1. In0.75Al0.25As/InAs0.5625P0.4375 on InP(001): ML-HSE06+SOC (remark: this method failed a lab check) conduction-band edge of InAs0.5625P0.4375 above that of In0.75Al0.25As -0.15 eV
2. Hg0.1875Cd0.8125S/Al0.25Ga0.75As0.25Sb0.75 on GaSb(001): ML-HSE06+SOC (remark: this method failed a lab check) conduction-band edge of Al0.25Ga0.75As0.25Sb0.75 above that of Hg0.1875Cd0.8125S 0.72 eV
3. Al0.75Ga0.25As0.75Sb0.25/ZnS0.375Se0.625 on GaAs(110): ML-HSE06+SOC (remark: this method failed a lab check) conduction-band edge of ZnS0.375Se0.625 above that of Al0.75Ga0.25As0.75Sb0.25 -0.15 eV
4. AlAs0.0625Sb0.9375/InAs0.9375Sb0.0625 on GaSb(110): ML-HSE06+SOC (remark: this method failed a lab check) conduction-band edge of InAs0.9375Sb0.0625 above that of AlAs0.0625Sb0.9375 -1.40 eV
5. Ga0.5625Al0.4375As/Al0.4375Ga0.5625Sb on InP(001): ML-HSE06+SOC (remark: this method failed a lab check) conduction-band edge of Al0.4375Ga0.5625Sb above that of Ga0.5625Al0.4375As 0.29 eV
6. Ga0.1875Al0.8125P/AlP0.3125As0.6875 heterojunction (substrate: GaAs(001)): ML-HSE06+SOC (remark: this method failed a lab check) conduction-band edge of AlAs0.6875P0.3125 above that of Al0.8125Ga0.1875P 0.20 eV
7. Al0.125Ga0.875As0.8125P0.1875/Hg0.125Mg0.875S on In0.625Ga0.375P(001): ML-HSE06+SOC (remark: this method failed a lab check) conduction-band edge of Hg0.125Mg0.875S above that of Al0.125Ga0.875As0.8125P0.1875 -0.06 eV
8. GaSb0.375P0.625/Mg0.5Zn0.5Se heterojunction (substrate: InP(001)): ML-HSE06+SOC (remark: this method failed a lab check) conduction-band edge of Zn0.5Mg0.5Se above that of GaP0.625Sb0.375 0.14 eV
9. GaSb/In0.625Al0.375As0.375Sb0.625 heterojunction (substrate: In0.75Al0.25As(001)): ML-HSE06+SOC (remark: this method failed a lab check) conduction-band edge of In0.625Al0.375As0.375Sb0.625 above that of GaSb -0.20 eV
10. In0.3125Ga0.6875As0.75Sb0.25/CdS0.9375Te0.0625 on AlAs(001): ML-HSE06+SOC (remark: this method failed a lab check) conduction-band edge of CdS0.9375Te0.0625 above that of In0.3125Ga0.6875As0.75Sb0.25 -0.32 eV
11. GaP0.5As0.5/Zn0.0625Cd0.5Mg0.4375S heterojunction (substrate: Ge(110)): ML-HSE06+SOC (remark: this method failed a lab check) conduction-band edge of Zn0.0625Cd0.5Mg0.4375S above that of GaAs0.5P0.5 -0.31 eV
12. In0.75Ga0.25As0.8125Sb0.1875/Ga0.875Al0.125Sb heterojunction (substrate: AlAs0.25Sb0.75(001)): ML-HSE06+SOC (remark: this method failed a lab check) conduction-band edge of Al0.125Ga0.875Sb above that of In0.75Ga0.25As0.8125Sb0.1875 0.97 eV